# Approximate values from a learned model for known or invented materials

triclinic CaNiP2O7 (space group P-1), (01-2)-oriented surface, from the bulk band edges / ML-HSE / ionization potential: 8.72 eV
Hf3Mg2Zn4Ge3O18 (space group Pbca), (010) surface, from the bulk band edges / ML-r²SCAN / ionization potential: 7.12 eV
Sc2GaO4 (space group P21/c), (11-3) surface, from the bulk band edges / ML-HSE / ionization potential: 6.15 eV
tetragonal BaAgSeF (space group P4/nmm), (102)-oriented surface, from the bulk band edges / ML-r²SCAN / ionization potential: 4.22 eV
monoclinic magnesium calcium oxide (MgCa5O6) (space group C2/m), (10-1)-oriented surface, from the bulk band edges / ML-HSE / ionization potential: 5.07 eV
Ba2LaBiO6 (space group R-3), (01-12) surface, from the bulk band edges / ML-HSE / ionization potential: 5.33 eV
triclinic praseodymium zirconium oxide (Pr4Zr3O12) (space group P-1), (010)-oriented surface, from the bulk band edges / ML-r²SCAN (remark: 4f levels left out) / ionization potential: 6.16 eV
triclinic ScTiSb2P3O16 (space group P-1), (001)-oriented surface, from the bulk band edges / ML-HSE / ionization potential: 9.19 eV